Values estimated by a neural network for materials that may not exist.

Q: What does ML-HSE06 give for monoclinic CaMg₄NbAl₄O₁₃ (P2₁/m)?
A: The electronic dielectric constant is 3.41.

Q: What does ML-r2SCAN give for trigonal LiSrCuF₆ (P312)?
A: The electronic dielectric constant is 2.52.

Task: estimate the ML-HSE06 result for monoclinic LiNiTiO₄ (C2/c).
Answer: electronic dielectric constant 5.26

Q: What does ML-r2SCAN give for cubic Ba₂DySbO₆ (P4̄3m)?
A: The electronic dielectric constant is 3.97.

Task: estimate the ML-HSE06 result for trigonal Ba₆SrLaF₁₇ (P3m1).
Answer: electronic dielectric constant 2.29

Task: estimate the ML-r2SCAN and r2SCAN+rVV10 result for monoclinic CuInSiS₄ (Cm).
Answer: electronic dielectric constant 6.34

Q: What does ML-HSE06 give for monoclinic MgAl₄O₇ (C2/c)?
A: The electronic dielectric constant is 2.59.

Task: estimate the ML-r2SCAN and r2SCAN+rVV10 result for La3YSe6 (Pnnm).
Answer: electronic dielectric constant 7.79

Q: What does ML-r2SCAN give for trigonal Ba₂(OH)₂ICl (P3m1)?
A: The electronic dielectric constant is 3.01.

Q: What does ML-r2SCAN+U and HSE06 give for trigonal Sr₃MnSn₂O₉ (P3̄m1)?
A: The electronic dielectric constant is 4.59.

Task: estimate the ML-HSE06 result for K4CaBr6 (R-3c).
Answer: electronic dielectric constant 2.64

Q: What does ML-r2SCAN+U and PBEsol+U give for rhombohedral NiScF₆ (R3̄)?
A: The electronic dielectric constant is 3.05.